ML estimates for possibly hypothetical materials (not calculations).

monoclinic Ca$_3$La$_2$Ru$_2$ intermetallic in C2/m, No. 12 by ML-DFT-r2SCAN => C$_{12}$ 24 GPa
orthorhombic Ti$_2$Ga$_5$Ru$_3$ intermetallic in Ibam, No. 72 by ML-DFT-r2SCAN => interband contribution to ε$_2$ at 1 eV 30.1
trigonal Rh$_2$NiGa$_4$In$_7$Ti$_5$ in P$\bar{3}$m1, No. 164 by ML-DFT-r2SCAN => spectral reflectance R(λ) at 450 nm 51.0 %
monoclinic Ca$_2$O$_2$Cl$_2$ in C2/m, No. 12 by ML-DFT-r2SCAN => r2SCAN gap without SOC 3.94 eV